# Values estimated by a neural network

SrPt on amorphous HfSiO4 by ML-r2SCAN (remark: a learned potential made the glass; this method failed a lab check) => effective work function (EWF) 3.70 eV
V2CSb (P63/mmc) by ML-r2SCAN+rVV10 => compression modulus 160 GPa
CsInP2Se7 (C2) by ML-r2SCAN+rVV10 => effective mass of a hole (m*h) 1.57 m₀
(Li,Nb)Ox-inserted amorphous SiO2/HfO2 (inserted cations: 75% Li, 25% Nb) by ML-r2SCAN (remark: a learned potential made the glass; this method failed a lab check; the HfO2 is largely crystalline) => threshold-voltage change (ΔVTH) -0.805 V
Ba10Hg2Xe3O30 (R32) by ML-r2SCAN+rVV10 => formation energy per atom -1.47 eV atom⁻¹
LiSi2N3 (Cmc21), Si antisite on the Li site by ML-r2SCAN with HSE06 band edges (remark: further charges may be stable) => (1+/0) defect level above the top of the valence band 3.88 eV
(Tb,W)Ox-inserted amorphous SiO2/HfO2 (inserted cations: 50% Tb, 50% W) by ML-r2SCAN (remark: a learned potential made the glass; this method failed a lab check; the HfO2 is largely crystalline) => threshold-voltage change (ΔVTH) -0.229 V
Si2Se3S (Cm) by ML-HSE06 => high-frequency dielectric constant 4.38